Estimates, from a fitted model

For each compound: ML-estimated fundamental gap [eV]; ML-estimated average atomic volume [Å³]; ML-estimated bulk modulus [GPa]
As$_{2}$Au$_{0.15}$Li$_{0.45}$Sn$_{2}$ | 0.67 25 45.0
K$_{4}$CoAs$_{2}$S$_{8}$ | 1.8 26 22.1
Gd$_{11.95}$Dy$_{0.05}$TiO$_{20}$ | 4.9 15.0 141
TbAl$_{3}$ZnP$_{10}$O$_{28}$ | 7.2 13.4 59
P2$_{1}$/m K$_{2}$RuO$_{3}$ | 0.73 16.6 47.7
YMnPO | 0.9 15.9 89
Cs8Ce2I18O53 | 2.7 18.4 23.2
Cs0.25K0.75Br | 6.9 39 14.5
K$_{0.05}$Na$_{0.95}$Cl | 8.3 23 24.8
SrPtO$_{3}$ | 1.8 12.4 152
MoSe1.25Te0.75 | 1.3 22 45.3
BaTaS$_{2}$N | 1.3 21 76
Zn0.89Mn0.11Se | 2.8 23 63
K$_{2}$ZnPt$_{0.04}$Se$_{1.96}$ | 2.9 30 24.0
LiSrP | 2.1 22 46.4
Ir0.8Ru0.2F3 | 1.7 12.5 47.6